Estimates, from a fitted model

ML-estimated band gap [electronvolts]
As0.4P0.6 (Cmce, orthorhombic) = 0.20
potassium tetrabromogallate = 4.54
TlNb3(BiO3)4 = 2.86
Sr2ZnCu2S1.96W0.04O2 (I4/mmm, tetragonal) = 2.56
Sr2MgCr0.25Mo0.75O6 = 2.35
Si2.8Sn1.2P4Ru = 1.42
As0.9Li0.1 = 1.03
Sr2La2Ge4O13 = 4.83
Mg6Sb8As2O25 = 3.74
Ti0.92Gd0.08O2 = 3.28
F2 = 6.13
Cd0.9Sr0.1SiAs2 (I-42d) = 1.51
Dy2Si2Te7 = 0.88
ZnB2S4 = 3.56
Cs6Na3YSc3I21 = 3.00
Sr1.89Ca0.11NiTeS6 = 1.40
Cs2TiIBr5 = 1.40
Y2NiPtO6 (P21/c, monoclinic) = 2.06
YbIO = 2.79
K0.98Rb0.02NdTe2 = 2.22
Na0.1K0.9I = 5.79
Ag3NbTe3.69Se0.31 = 1.40
Ba3La2TeO9 = 4.09
Cs2ReI6 = 1.54